Estimates, from a fitted model

For each compound: ML-estimated high-frequency dielectric constant; ML-estimated average atomic volume [Å³]; ML-estimated thermal conductivity [W/(m K)]; ML-estimated formation enthalpy [eV/atom]; ML-estimated melting point [K]
P2Se4.92S0.08 is 6.8 27 1.8 -0.07 559
RbAg2As3S6 is 6.3 24 0.59 -0.37 722
Pb0.55Sn0.45Te is 39 32 1.9 -0.34 1107
TmAgSe2 is 7.3 24 0.9 -1.34 1425
Gd2Cu0.8Zn0.2O4 (I4/mmm, no. 139) is 5.4 13.0 4.0 -2.97 1932
Mg3BF9 is 1.8 11.4 3.9 -3.70 1083
NaSnF3 (Pm-3m, no. 221) is 2.6 16.4 1.3 -2.58 625
RbSn2Cl5 is 3.9 29 0.57 -1.41 574
NaHoMo2O8 is 3.9 13.3 2.7 -2.53 1406
Cd3Sb4S9 is 9 24 0.9 -0.43 906
Cd0.86Bi0.14P2 is 11 22 1.9 -0.14 1013
K2.92Rb0.08CoS3 is 3.6 28 1.1 -1.14 999
K3NbMo2S8 is 6.9 24 1.4 -1.13 1200
Cs4Hf3O14 is 2.8 18.0 1.5 -2.08 1289
BaTl2SnS4 is 6.3 28 0.62 -0.96 1064
Cl8I3K7Mg2 is 2.7 31 0.74 -2.09 854